Approximate values from a learned model for materials that may not exist (not simulated directly).

Calculations on Tc3V on amorphous HfO2 with ML-r²SCAN (remark: a learned potential made the glass; this method failed a lab check) yield a Φm,eff of 4.02 eV.
Calculations on Al₂O₃ with a Sb₃Pt overlayer with ML-r²SCAN (remark: a learned potential made the glass; this method failed a lab check) yield a Φm,eff of 4.73 eV.